These calculated values have been blurred a little, so none is exact

## monoclinic ZrO2 (P21/c), Hf on the Zr site next to a V_Zr vacancy
approximate HSE06 results
remark: the host may rearrange around Hf_Zr–v_Zr(-1); Hf_Zr–v_Zr can rearrange into a lower defect
transition level above valence band (-1/-4): 1.97 eV

## 4H-SiC (P63mc), vanadium incorporated on the Si sublattice adjacent to a F interstitial
approximate HSE results
(+1/+2) thermodynamic transition level above the valence band edge: 0.5 eV

## α-Al2O3, nearest-neighbor pair of a C_O substitution and carbon replacing an oxygen atom
approximate HSE06 results
remark: C_O–C_O(+8) may not be converged; C_O–C_O(+6) may not be converged; the host may rearrange around C_O–C_O(+8); a level of C_O–C_O may be missing
+8/+6 charge-state transition energy above the VBM: 0.01 eV